Within ML-DFT-r2SCAN, Ir2La3O10 (C2/m) is found to have a C11 of 209 GPa.

Within ML-DFT-r2SCAN, NSbO5 (C2/c) is found to have a binding energy of the hole polaron of 338 meV.

Within ML-DFT-r2SCAN, WFe2O5 (C2) is found to have a ρ of 6.75 g/cm3.

Within ML-DFT-r2SCAN, SnGa5TlAlTe3 (Pnma) is found to have an average interband ε₂ between 800 and 2500 nm of 20.4.

C4H3Cl4O4Rb (P-1) was studied in ML-r2SCAN+rVV10, where its estimated V(dE_g/dV) equals 0.45 eV.

Within ML-DFT-r2SCAN, Sn6MgLa4As6 (P63/m) is found to have a R at λ = 550 nm of 49.2 %.

Al3Ce4AgAu2 (P-4m2) was studied in ML-DFT-r2SCAN, where its reflectivity at the dip equals 49.2 %.

Within ML-DFT-r2SCAN, Ga2Ag2TeO3 (C2) is found to have an electron-polaron binding energy E_b of 27 meV.

Within ML-DFT-r2SCAN, Ti4Ni5 (P-6m2) is found to have a ρλ along the most favorable axis of 12.7 ×10⁻¹⁶ Ω m².

CrNi3Te8 (P-3m1) was studied in ML-r2SCAN+rVV10, where its hyperbolic spectral bandwidth Δ(ħω) equals 0.000 eV.

Within ML-DFT-r2SCAN, SrPmCu3SnHRu (Pbam) is found to have a ρ of 7.58 g/cm3.

Cu2Ag4Y (I4/mmm) was studied in ML-DFT-r2SCAN, where its universal anisotropy index (5G_V/G_R + K_V/K_R − 6) equals 1.09.

Rh21La2B6 (Fm-3m) was studied in ML-DFT-r2SCAN, where its R at λ = 633 nm equals 63.9 %.

Fr12Ru3WO28 (P-1) was studied in ML-DFT-r2SCAN, where its net magnetization equals 0.008 Bohr magnetons per atom.

Au2MnZnO6 (C2/c) was studied in ML-r2SCAN+U, where its C33 equals 199 GPa.

Within ML-r2SCAN with HSE06 band edges, the point defect Cu_Cd in wurtz-stannite GaCd2AgS4 (in the growth limit that most favours this defect) (remark: further charges may be stable) is found to have an E_f(q = 0, E_F = E_VBM) of 0.57 eV.

SrCa3O4 (P-3m1) was studied in ML-r2SCAN+rVV10, where its net magnetization equals 0.000 Bohr magnetons per atom.

Dy3Se2Cl5 (Pnma) was studied in ML-DFT-r2SCAN, where its electron DOS effective mass equals 3.6 m_0.

ZrCu4S4 (I-42m) was studied in ML-DFT-r2SCAN, where its ionic dielectric constant equals 1.38.

Within ML-r2SCAN+U+rVV10, CsMnI3 (cesium manganese triiodide) (P63mc) is found to have a vibrational contribution to the free energy at 200 K of -39.4 meV per atom.

Ru6V5Si (Cmmm) was studied in ML-DFT-r2SCAN, where its R at λ = 550 nm equals 60.7 %.

NiNS (Pbca) was studied in ML-r2SCAN + spin-orbit coupling, where its conduction-band spin splitting Δ_c equals 0.0 meV.

ZrMgCa3Si2O10 (P21/c) was studied in ML-DFT-r2SCAN, where its electron-polaron mass m_pol equals 5.0 m_0.

Within ML-HSE06 + spin-orbit coupling, a GaSb0.8125As0.1875/In0.1875Al0.5625Ga0.25As0.5625Sb0.4375 heterostructure on a (110) InAs substrate is found to have an estimated band gap of the second layer of 0.99 eV.